Predictions of a model fitted to DFT for possibly hypothetical materials (not simulated directly).

Crystal	Space group	Case	Method	Remark	Result
(111) Ba2GaNbO6 surface	Fm-3m, no. 225	-	ML-r²SCAN	-	surface energy 1.3 J/m2
AgScO2	R-3m	-	ML-r2SCAN+U	-	mean electron mass 0.7 m_e
AgBi5Te8	F-43m	Te vacancy	ML-DD-RSH-CAM	further charges may be stable	transition level above valence band (+1/0) 0.7 eV
GeTaN	P2_1/m, no. 11	-	ML-r²SCAN	-	bulk modulus 194 GPa